# Values estimated by a neural network for known or invented materials (not calculations)

Crystal & Method & Remark & Formation energy relative to the pure elements [eV per atom] \\
\hline
amorphous NbSiNH (atomic ratio Nb:Si:N:H = 34:21:17:28, density 1.896 g/cm³) & ML-r2SCAN+rVV10 & a learned potential made the glass & -0.37 \\
amorphous Zr–Hf–Al–Si–O–N (15.4 at.% Zr, 9.8 at.% Hf, 9.4 at.% Al, 8.1 at.% Si, 10.9 at.% O and 46.5 at.% N) & ML-r2SCAN+rVV10 & a learned potential made the glass & -1.85 \\
amorphous WCoSi (atomic ratio W:Co:Si = 43:28:29) & ML-DFT (r2SCAN) & a learned potential made the glass & 0.03 \\
amorphous Si–Zr–Ta–O–N (25.2 at.% Si, 9.6 at.% Zr, 5.2 at.% Ta, 14.4 at.% O and 45.6 at.% N) & ML-r2SCAN+rVV10 & a learned potential made the glass & -1.65 \\